Rh8K2Rb [P63/mmc, no. 194]; ML-DFT-r2SCAN; enthalpy of formation: 0.25 eV atom⁻¹
Be2Li7 [P-3m1, no. 164]; ML-DFT-r2SCAN; enthalpy of formation: 0.11 eV atom⁻¹
NpCsI6 [R-3m, no. 166]; ML-r2SCAN+U; enthalpy of formation: -1.13 eV atom⁻¹
Ti3Zn2Os9Pt4 [Cmmm]; ML-DFT-r2SCAN; enthalpy of formation: -0.33 eV atom⁻¹
Bi2Cr6Te3Se [C2/m, no. 12]; ML-DFT-r2SCAN; enthalpy of formation: -0.28 eV atom⁻¹
Ag3Zn9Nb2Ta4Hf6O36 [P-4m2, no. 115]; ML-r2SCAN+rVV10; enthalpy of formation: -2.63 eV atom⁻¹
Tl2HgSnTe4 [Cc]; ML-r2SCAN+rVV10; enthalpy of formation: -0.25 eV atom⁻¹
Ag4Pt3La2 [Fmmm, no. 69]; ML-DFT-r2SCAN; enthalpy of formation: -0.60 eV atom⁻¹
Ni2Mg2Y3 [Cmmm, no. 65]; ML-DFT-r2SCAN; enthalpy of formation: -0.24 eV atom⁻¹
PuCa3O6 [R-3, no. 148]; ML-r2SCAN+U; enthalpy of formation: -3.18 eV atom⁻¹
Ag8OF6 [R-3, no. 148]; ML-DFT-r2SCAN; enthalpy of formation: -0.92 eV atom⁻¹
Nb3Ti2Zr6SbO26 [P2/m, no. 10]; ML-r2SCAN+U; enthalpy of formation: -3.26 eV atom⁻¹
In2CaSrSe7 [Pmna, no. 53]; ML-r2SCAN+U; enthalpy of formation: -1.17 eV atom⁻¹
MgSb4O8 [P1, no. 1]; ML-DFT-r2SCAN; enthalpy of formation: -1.60 eV atom⁻¹
Ga4Mo9Pd3N20 [P1]; ML-DFT-r2SCAN; enthalpy of formation: -0.39 eV atom⁻¹
SnPdSrGe2 [I4mm, no. 107]; ML-DFT-r2SCAN; enthalpy of formation: -0.54 eV atom⁻¹